Surrogate-model predictions

- romarchite (stannous oxide), Be_Sn-Sb_Sn pair: ML-HSE pair binding energy (energy released on pairing) for Be_Sn (q = -2) + Sb_Sn (q = +1) -> (Be_Sn–Sb_Sn) (q = -1) 0.54 eV
- 4H-silicon carbide, In_C-Cr_i pair: surrogate HSE pair binding energy (energy released on pairing) for In_C (q = -1) + Cr_i (q = 0) -> (In_C–Cr_i) (q = -1) 0.56 eV
- hexagonal lanthana (P-3m1), V_La-mediated Re_La diffusion, q=+1: ML-predicted r²SCAN migration barrier 2.48 eV
- ordered ferroelectric Hf0.5Zr0.5O2 (Pc), interstitial Cu (Cu_i) diffusion, q=-1: surrogate r²SCAN migration barrier 1.18 eV
- monoclinic hafnia (P2_1/c), Be_Hf-La_Hf pair: ML-estimated HSE (remark: shallow levels aren't counted) transition level ε(-3/-1) measured from the VBM 2.08 eV
- tungstenite (tungsten disulphide) (P6_3/mmc), C_i-Na_i pair: ML-HSE pair binding energy (energy released on pairing) for p-type limit, E_F = E_v -0.54 eV
- gallium(III) nitride, Li_Ga-Ga_i pair: ML-predicted HSE pair binding energy (energy released on pairing) for neutral defects 7.82 eV
- gallium(III) arsenide, Se_As-Na_i pair: estimated HSE pair binding energy (energy released on pairing) for Se_As (q = +1) + Na_i (q = +1) + 2 e⁻ -> (Se_As–Na_i) (q = 0) -0.06 eV